ML estimates:

[ML-r2SCAN meta-GGA] amorphous Sn0.55Mg0.27Hf0.13In0.05O1.7 (remark: a learned potential made the glass): ε(0) = 15
[ML-r2SCAN meta-GGA] amorphous La0.36Al0.28Mg0.24Ga0.12O1.38 (remark: a learned potential made the glass): ε(0) = 16